Machine-learning estimates, not calculations

estimated HSE06 run on ferroelectric orthorhombic HfO2, Mg_Hf substitution next to Re on the Hf site finished: charge-conserving binding energy for Mg_Hf(-2) + Re_Hf(-3) → Mg_Hf–Re_Hf(-5) = -0.72 eV